hexagonal Rh15Cu12ScBa21 (space group P6/mmm) by ML-DFT (r2SCAN) → formation enthalpy -0.21 eV/atom